# Learned estimates of DFT results for known or invented materials (not calculations)

Formula; Theory; Remark; Result
PbTiO3/K0.5Ag0.5Ta0.75Sb0.25O3 heterojunction on Sr0.5Pb0.5Sn0.75Ti0.25O3(001); an ML model of a dielectric-dependent hybrid + spin-orbit coupling; this method failed a lab check; CBM of K0.5Ag0.5Ta0.75Sb0.25O3 relative to PbTiO3 0.4 eV
SrTiO3/NaNbO3 heterojunction on BiScO3(001); an ML model of a dielectric-dependent hybrid + spin-orbit coupling; this method failed a lab check; CBM of NaNbO3 relative to SrTiO3 -0.4 eV